amorphous As11S8Ga45La36 by ML-HSE06 hybrid DFT (remark: a learned potential made the glass) → estimated gap without tail states 2.58 eV
SiTiON glass (25.1 at.% Si, 11.8 at.% Ti, 41.6 at.% O and 21.5 at.% N) by ML-HSE06 hybrid DFT (remark: a learned potential made the glass) → estimated gap with tail states 3.00 eV
Si-Ti-O glass (cation ratio Si:Ti = 60:40) by ML-r2SCAN meta-GGA (remark: a learned potential made the glass) → estimated gap with tail states 3.33 eV
silicon magnesium aluminum tantalum oxide glass (Si0.4Mg0.33Al0.16Ta0.11O1.645) by ML-HSE06 hybrid DFT (remark: a learned potential made the glass) → estimated gap with tail states 5.34 eV
amorphous Si71Cu17Sr12 oxynitride with 13% N by ML-HSE06 hybrid DFT (remark: a learned potential made the glass) → estimated gap with tail states 4.14 eV
Se-Ga-Te-Ge glass (25 at.% Ga, 22 at.% Te and 11 at.% Ge, balance Se) by ML-HSE06 hybrid DFT (remark: a learned potential made the glass) → estimated gap without tail states 1.89 eV
SiTaAlON glass (23.9 at.% Si, 7.7 at.% Ta, 3.5 at.% Al, 50 at.% O and 14.9 at.% N) by ML-r2SCAN meta-GGA (remark: a learned potential made the glass) → estimated gap with tail states 2.65 eV
aluminum yttrium silicon titanium oxide glass (Al0.62Y0.21Si0.13Ti0.04O1.585) by ML-HSE06 hybrid DFT (remark: a learned potential made the glass) → estimated gap with tail states 4.84 eV
germanium aluminum oxide glass (Ge0.7Al0.3O1.85) by ML-HSE06 hybrid DFT (remark: a learned potential made the glass) → estimated gap with tail states 4.71 eV
amorphous As61Y39 oxide by ML-r2SCAN meta-GGA (remark: a learned potential made the glass) → estimated gap with tail states 3.69 eV
amorphous Sb82La18 oxide by ML-HSE06 hybrid DFT (remark: a learned potential made the glass) → estimated gap with tail states 3.71 eV
LaScON glass (28.7 at.% La, 12.3 at.% Sc, 53.6 at.% O and 5.3 at.% N) by ML-r2SCAN meta-GGA (remark: a learned potential made the glass) → estimated gap with tail states 2.96 eV
Te-S-Ga-Se glass (22 at.% S, 12 at.% Ga and 7 at.% Se, balance Te) by ML-r2SCAN+D3 (remark: a learned potential made the glass) → estimated gap without tail states 0.99 eV
Te-As glass (23 at.% As, balance Te) by ML-HSE06 hybrid DFT (remark: a learned potential made the glass) → estimated gap without tail states 1.20 eV
Te-Se-Ga-Sn glass (30 at.% Se, 26 at.% Ga and 11 at.% Sn, balance Te) by ML-r2SCAN+D3 (remark: a learned potential made the glass) → estimated gap without tail states 1.36 eV
SiScTiON glass (27.7 at.% Si, 6.6 at.% Sc, 2.2 at.% Ti, 51.5 at.% O and 12.1 at.% N) by ML-HSE06 hybrid DFT (remark: a learned potential made the glass) → estimated gap with tail states 3.91 eV
tantalum silicon scandium aluminum oxide glass (Ta0.39Si0.26Sc0.23Al0.12O2.02) by ML-HSE06 hybrid DFT (remark: a learned potential made the glass) → estimated gap with tail states 5.04 eV
silicon lanthanum aluminum oxide glass (Si0.45La0.31Al0.24O1.725) by ML-HSE06 hybrid DFT (remark: a learned potential made the glass) → estimated gap with tail states 5.68 eV
SiTaYON glass (15.7 at.% Si, 15.4 at.% Ta, 4.6 at.% Y, 39.2 at.% O and 25.1 at.% N) by ML-r2SCAN meta-GGA (remark: a learned potential made the glass) → estimated gap with tail states 2.60 eV
aluminum silicon titanium oxide glass (Al0.48Si0.41Ti0.11O1.76) by ML-HSE06 hybrid DFT (remark: a learned potential made the glass) → estimated gap with tail states 4.50 eV
glassy 56.2SiO₂·31.5SrO·6.2Sc₂O₃·6.2Al₂O₃ by ML-HSE06 hybrid DFT (remark: a learned potential made the glass) → estimated gap with tail states 5.57 eV
Se-As-Ge-Sb glass (16 at.% As, 12 at.% Ge and 2 at.% Sb, balance Se) by ML-r2SCAN+D3 (remark: a learned potential made the glass) → estimated gap without tail states 1.73 eV
Ge-S-As glass (26 at.% S and 24 at.% As, balance Ge) by ML-HSE06 hybrid DFT (remark: a learned potential made the glass) → estimated gap without tail states 1.62 eV
amorphous Al54Si46 oxynitride with 12% N by ML-r2SCAN meta-GGA (remark: a learned potential made the glass) → estimated gap with tail states 3.77 eV
amorphous Mg47Al36Si17 oxide by ML-r2SCAN meta-GGA (remark: a learned potential made the glass) → estimated gap with tail states 3.91 eV
scandium silicon magnesium oxide glass (Sc0.74Si0.17Mg0.09O1.54) by ML-r2SCAN meta-GGA (remark: a learned potential made the glass) → estimated gap with tail states 4.13 eV
As-Se-Ge-Sb-Si glass (30 at.% Se, 16 at.% Ge, 13 at.% Sb and 11 at.% Si, balance As) by ML-HSE06 hybrid DFT (remark: a learned potential made the glass) → estimated gap without tail states 1.69 eV
silicon aluminum titanium oxide glass (Si0.51Al0.46Ti0.03O1.77) by ML-HSE06 hybrid DFT (remark: a learned potential made the glass) → estimated gap with tail states 4.84 eV
Se-As-Ge-Si glass (34 at.% As, 16 at.% Ge and 12 at.% Si, balance Se) by ML-HSE06 hybrid DFT (remark: a learned potential made the glass) → estimated gap without tail states 1.97 eV
glassy 52.6Nb₂O₅·22.8Y₂O₃·24.6SiO₂ by ML-HSE06 hybrid DFT (remark: a learned potential made the glass) → estimated gap with tail states 4.38 eV
tellurium tantalum oxide glass (Te0.67Ta0.33O2.165) by ML-HSE06 hybrid DFT (remark: a learned potential made the glass) → estimated gap with tail states 3.62 eV
lanthanum silicon titanium oxide glass (La0.43Si0.41Ti0.16O1.785) by ML-r2SCAN meta-GGA (remark: a learned potential made the glass) → estimated gap with tail states 3.64 eV